Properties predicted by machine learning for known or invented materials (not first-principles results):

Calculations on TaRh3 (P6_3/mmc, no. 194) with ML-r²SCAN yield a states at the Fermi level of 0.575 per eV per atom.

Calculations on Sc5Si2As (I4/mcm, no. 140) with ML-r²SCAN yield a states at the Fermi level of 0.73 per eV per atom.

With ML-r²SCAN, we obtain for Sr2IrN (I-42d) a states at the Fermi level of 0.517 per eV per atom.

With ML-r²SCAN, we obtain for Sm2Fe7B3 (P6/mmm, no. 191) a states at the Fermi level of 0.440 per eV per atom.

With ML-r²SCAN, we obtain for Nb13Ge3 (Fm-3, no. 202) a states at the Fermi level of 0.89 per eV per atom.

Calculations on Sc6SnAs2S3 (C2/m) with ML-r²SCAN yield a states at the Fermi level of 0.345 per eV per atom.

Calculations on Ba2CrNi3As4 (P-4m2, no. 115) with ML-r²SCAN yield a states at the Fermi level of 0.422 per eV per atom.

Calculations on YCoAs2 (I4/mmm, no. 139) with ML-r²SCAN yield a states at the Fermi level of 0.379 per eV per atom.

With ML-r²SCAN, we obtain for MgZr2Mn3Al3Ru (P-3m1) a states at the Fermi level of 0.455 per eV per atom.

With ML-r²SCAN, we obtain for Y6Cr3O (Cmc21) a states at the Fermi level of 0.542 per eV per atom.

With ML-r²SCAN, we obtain for Ca5Zn8In2Pd3Au12 (P-4m2, no. 115) a states at the Fermi level of 0.368 per eV per atom.

Calculations on Ba3CaLa8 (R3m, no. 160) with ML-r²SCAN yield a states at the Fermi level of 1.13 per eV per atom.

Calculations on RhGaAl (I4mm, no. 107) with ML-r²SCAN yield a states at the Fermi level of 0.286 per eV per atom.

With ML-r²SCAN, we obtain for CoRh6Pt2 (C2/m, no. 12) a states at the Fermi level of 1.21 per eV per atom.

Calculations on Fe5Co6Ni5RhAu3 (I4/mmm) with ML-r²SCAN yield a states at the Fermi level of 0.610 per eV per atom.

With ML-r²SCAN, we obtain for Ca2HfGa11Ru (P-1, no. 2) a states at the Fermi level of 0.318 per eV per atom.

With ML-r²SCAN, we obtain for HoPt2Sn2 (I4/mmm, no. 139) a states at the Fermi level of 0.479 per eV per atom.

Calculations on YCuIn2 (Cmcm, no. 63) with ML-r²SCAN yield a states at the Fermi level of 0.410 per eV per atom.

Calculations on CaPdCuP2 (I-4m2, no. 119) with ML-r²SCAN yield a states at the Fermi level of 0.227 per eV per atom.

Calculations on Y5Pd2Pt2 (Cmce, no. 64) with ML-r²SCAN yield a states at the Fermi level of 0.73 per eV per atom.

With ML-r²SCAN, we obtain for TiV2Pt (P4_2/mmc, no. 131) a states at the Fermi level of 0.686 per eV per atom.

With ML-r²SCAN, we obtain for Ga6In3O (Cmc21) a states at the Fermi level of 0.274 per eV per atom.

With ML-r²SCAN, we obtain for Ba3YHf8Sc2In6 (Pm, no. 6) a states at the Fermi level of 0.661 per eV per atom.

With ML-r²SCAN, we obtain for La2Te4SnSb3 (P-4m2, no. 115) a states at the Fermi level of 0.284 per eV per atom.

Calculations on LaPtAgAl2 (P4/nmm, no. 129) with ML-r²SCAN yield a states at the Fermi level of 0.622 per eV per atom.

Calculations on Y2Au7Ga12 (P-3, no. 147) with ML-r²SCAN yield a states at the Fermi level of 0.315 per eV per atom.

With ML-r²SCAN, we obtain for Ti4Cr9GaGeAu4 (P4/mmm, no. 123) a states at the Fermi level of 0.496 per eV per atom.

Calculations on Sc5FeCo4 (P4/mmm, no. 123) with ML-r²SCAN yield a states at the Fermi level of 0.442 per eV per atom.

Calculations on Au2TlSn2 (I4/mmm, no. 139) with ML-r2SCAN+rVV10 yield a states at the Fermi level of 0.359 per eV per atom.

With ML-r²SCAN, we obtain for LiZn17Pd18Ru3 (R3m) a states at the Fermi level of 0.327 per eV per atom.

With ML-r²SCAN, we obtain for Ti3MnPd4 (P4/mmm, no. 123) a states at the Fermi level of 0.81 per eV per atom.

Calculations on Ti2Zr4GaAl (P4/mmm, no. 123) with ML-r²SCAN yield a states at the Fermi level of 0.84 per eV per atom.